crystal  space group  system  method  phonon thermal conductivity of the isotopically pure crystal [W/(m K)]
BiSrSbO<sub>6</sub>  P-31c  T/K = 300  ML-r²SCAN  7